Surrogate-model predictions for materials that may not exist (not first-principles results).

## tetragonal Ba8AgBPd4 [I4_1/amd]
ML-DFT (r2SCAN) results
elastic tensor component C12: 16 GPa

## monoclinic Au2In2Se3S [C2]
ML-r²SCAN+rVV10 shifted to the HSE06 gap results
estimated absorption onset relative to the band gap: 0.274 eV

## monoclinic BaAl2Ti2O8 [P2_1/c]
ML-r²SCAN+SOC results
spin-splitting parameter α of the valence band: 0.0000 eV Å

## triclinic Sr14Np7TeO37 [P-1]
ML-DFT (r2SCAN) results
minimum lattice thermal conductivity: 0.93 W/mK

## orthorhombic Cs2PtICl3 [Amm2]
ML-r²SCAN+rVV10 results
valence band DOS mass: 7.5 mₑ

## rhombohedral Na2TiF6 (sodium hexafluorotitanate) [R3]
ML-DFT (r2SCAN) results
mean atomic volume: 13.8 A^3/atom

## orthorhombic TbCaTe6 [Amm2]
ML-r²SCAN+rVV10 results
real part of the dielectric function at 633 nm: -4.7

## monoclinic Na3Li2CrGe3S9 [P2_1/c]
ML-r²SCAN+rVV10 results
longitudinal wave velocity: 4.41 km s⁻¹